Predictions of a model fitted to DFT for real and hypothetical materials

We ran ML-r2SCAN shifted to the HSE06 gap on CaScAsF2 (P3m1) and found that its long-wavelength refractive index is 2.50. We ran ML-r2SCAN+rVV10 shifted to the HSE06 gap on Cs₄H₂ClO₂F (P4) and found that its long-wavelength refractive index is 1.593. When AgScGeS₃ (Cmcm) is calculated with ML-r2SCAN shifted to the HSE06 gap, the long-wavelength refractive index is 3.08. When KBiP₄O₁₂ (P2₁) is calculated with ML-r2SCAN shifted to the HSE06 gap, the long-wavelength refractive index is 1.67. We ran ML-r2SCAN shifted to the HSE06 gap on tin(IV) sulfite (Pa3̄) and found that its long-wavelength refractive index is 1.70. We ran ML-r2SCAN shifted to the HSE06 gap on SrMgF4 (Cmc21) and found that its long-wavelength refractive index is 1.431. When Cs₃NaBe₂AlF₁₁ (P2₁) is calculated with ML-r2SCAN shifted to the HSE06 gap, the long-wavelength refractive index is 1.431. We ran ML-r2SCAN+rVV10 shifted to the HSE06 gap on C₁₂H₉BrClN₃O₃ (Cc) and found that its long-wavelength refractive index is 1.86. When La6Ho6Te6Br9N5 (Ibam) is calculated with ML-r2SCAN+rVV10 shifted to the HSE06 gap, the long-wavelength refractive index is 2.57. We ran ML-r2SCAN shifted to the HSE06 gap on K₆Se₁₁O₁₁ (P3) and found that its long-wavelength refractive index is 1.90. We ran ML-r2SCAN+U shifted to the HSE06 gap on Ca₂MgFeSi₄O₁₂ (C2) and found that its long-wavelength refractive index is 1.70. We ran ML-r2SCAN shifted to the HSE06 gap + SOC on RbPb₂F₅ (I4/mmm) and found that its long-wavelength refractive index is 1.79. When Na₂CuMgF₆ (P1) is calculated with ML-r2SCAN shifted to the HSE06 gap, the long-wavelength refractive index is 1.389. We ran ML-r2SCAN+U shifted to the HSE06 gap on Sr6LaZr8BO24 (P1) and found that its long-wavelength refractive index is 2.10. When KSc2F7 (Cmmm) is calculated with ML-r2SCAN shifted to the HSE06 gap, the long-wavelength refractive index is 1.469. When BaNa2SiO4 (I222) is calculated with ML-r2SCAN shifted to the HSE06 gap, the long-wavelength refractive index is 1.66. We ran ML-r2SCAN+rVV10 shifted to the HSE06 gap on Tl2Pu2TiS6 (I-4c2) and found that its long-wavelength refractive index is 2.67. We ran ML-r2SCAN+rVV10 shifted to the HSE06 gap on Cr₂H₁₀C₉N (P6̄2m) and found that its long-wavelength refractive index is 2.02. We ran ML-r2SCAN+rVV10 shifted to the HSE06 gap on Cs3RbNa2As2 (P3m1) and found that its long-wavelength refractive index is 2.65. We ran ML-r2SCAN+rVV10 shifted to the HSE06 gap on K₂SiP₂S₇ (C2/m) and found that its long-wavelength refractive index is 2.09. When B₃₂H₂₂Cl₂Ti₂O₄Pd (P1̄) is calculated with ML-r2SCAN+rVV10 shifted to the HSE06 gap, the long-wavelength refractive index is 2.07. We ran ML-r2SCAN+rVV10 shifted to the HSE06 gap on Nb₈H₈Cu₂Mo₄N₄O₁₃ (P1̄) and found that its long-wavelength refractive index is 3.11. We ran ML-r2SCAN shifted to the HSE06 gap on LaGaWO₆ (P6₃/m) and found that its long-wavelength refractive index is 2.05. We ran ML-r2SCAN shifted to the HSE06 gap on Ca₂Nd₃BiO₈ (Pna2₁) and found that its long-wavelength refractive index is 2.07. When Tl₂Rh₂NpSe₆ (C2/m) is calculated with ML-r2SCAN shifted to the HSE06 gap, the long-wavelength refractive index is 3.52. We ran ML-r2SCAN+rVV10 shifted to the HSE06 gap on Mg₂SnP₃Br₂₇ (P4̄2m) and found that its long-wavelength refractive index is 1.97. When Ba₂AuO₂Cl (R3̄m) is calculated with ML-r2SCAN+rVV10 shifted to the HSE06 gap, the long-wavelength refractive index is 1.91. We ran ML-r2SCAN+rVV10 shifted to the HSE06 gap on C₁₅H₁₄S₂O₄ (P1̄) and found that its long-wavelength refractive index is 1.81. We ran ML-r2SCAN+rVV10 shifted to the HSE06 gap on Ag₂MnSnSe₄ (I4̄2m) and found that its long-wavelength refractive index is 2.81. When CsMgSc₇Cr₈F₄₈ (R3m) is calculated with ML-r2SCAN+U shifted to the HSE06 gap, the long-wavelength refractive index is 1.473. We ran ML-r2SCAN+rVV10 shifted to the HSE06 gap on Si₁₇H₁₀ClN₃O₂ (C2/c) and found that its long-wavelength refractive index is 2.37. We ran ML-r2SCAN shifted to the HSE06 gap on La₂CuSnO₆ (P2₁/m) and found that its long-wavelength refractive index is 2.13.